| Compound | Space group | System | Theory | Work function Φ [eV] |
|---|---|---|---|---|
| LiPd2Ga | Fm-3m | (100) surface | ML-r2SCAN meta-GGA | 3.7 |